Approximate values: calculated results with some random noise added.

According to approximate r2SCAN, the migration barrier within the (0 0 1) plane for Mo_{i} migration in bulk 2H-tungsten diselenide (+2 charge state, unpaired electrons: 4) (remark: r2SCAN's barrier changed by -0.13 eV from the smaller supercell to the larger, so it may not be converged in the cell's size) equals about 1.00 eV.
For the site energy when replacing germanium in the interior of Si0.25Ge0.75, with the main interface site taken as zero of Tl_Ge or Tl_Si at the Ge/Si0.25Ge0.75(001) heterointerface (1.59×10¹⁴ per cm²) (remark: the alloy is an ordered stand-in), approximate r2SCAN yields 0.1 eV.
[approximate HSE06 + spin-orbit coupling] The segregation energy E_seg from the bulk for the B-on-Si defect in atomic layer 5 (site 1, next to 4 Si atoms) of the Si/amorphous Ti0.50Si0.50 junction, sample 3 is -1.04 eV.
According to approximate HSE06, the acceptor ionization energy (-1/0) for the Mo–vacancy complex (MoW–VSe) in 2H-tungsten diselenide (#194) equals about 1.1 eV.
Going by approximate HSE06, the acceptor ionization energy (-1/0) for the Al–Ga complex (AlGe–GaGe) in rutile germanium dioxide (#136) should be about -0.09 eV.
Applied to diffusion of the La_{Hf}-V_{Hf} complex in polar orthorhombic hafnium oxide (-5 charge state) (remark: The r2SCAN search in 96 sites also met a path whose top is at only about 2.7 eV), approximate r2SCAN gives the upper bound on the 3D migration barrier as 4.97 eV.
In this work, the dopant energy at the interface relative to that in bulk GaSb for interfacial Ga-site Si in the InAs/GaSb(001) heterostructure (1.33×10¹⁴ per cm²) at the approximate HSE06 level is about 0.00 eV.
We consider RhSn/gallium arsenide (110) (remark: this method failed its lab check), for which the approximate r2SCAN with HSE06 band edges Schottky barrier Φn is about 0.92 eV.
Turning to Pd migration by the interstitial mechanism in Sc2O3 (Ia-3, bixbyite, charge 0), the approximate HSE06 3D migration barrier amounts to about 0.5 eV.
The approximate HSE06 + spin-orbit coupling result for the segregation energy E_seg from the bulk of a substitutional arsenic impurity at the amorphous-Ti0.50Si0.50-on-Si contact (sample 26, atomic plane 2, Si site 2, first shell of 1 Ti and 4 Si) is -0.8 eV.
In approximate HSE06, the binding energy Eb for Be_{Ga}^{-1} + Zn_{Ga}^{-1} ⇌ (Be_{Ga}–Zn_{Ga})^{-2} (energy cost of separating the pair) associated with the Be–Zn complex (BeGa–ZnGa) in GaN (gallium nitride) is -0.37 eV.
For a system consisting of S migration by the interstitial mechanism in Al2O3 (R-3c, corundum, charge -2), the approximate r2SCAN 3D migration barrier is 2.8 eV.
Result for the Lu–Sn complex (LuHf–SnHf) in monoclinic hafnium oxide (#14), approximate HSE06 level, binding energy Eb for Fermi level in the middle of the gap (energy cost of separating the pair): about 0.12 eV.
Here the valence-band offset (WSe2 minus AlInAs2) for P63/mmc tungsten diselenide (0001)/P-4m2 AlInAs2 (112) [zincblende (110)] is given by approximate r2SCAN+rVV10 with HSE06 band edges as about 0.24 eV.
Note that the approximate r2SCAN+rVV10 work of separation per unit area for a film of Fm-3m lanthanum monosulfide (100) on P63/mmc dysprosium (10-10) is about 1.42 J/m².
We report the approximate HSE06 dopant energy at the interface relative to that in bulk Si0.75Ge0.25 for In in place of Ge or Si at the interface of Si0.75Ge0.25 on Si(110) (1.19×10¹⁴ per cm²) (remark: the alloy is an ordered stand-in) as 0.1 eV.
For the W_sep (unrelaxed) of crystalline Ti3Al on amorphous HfO2 with 4.5 O/nm² between them (remark: a learned potential made the glass), approximate r2SCAN yields 4.33 J/m².
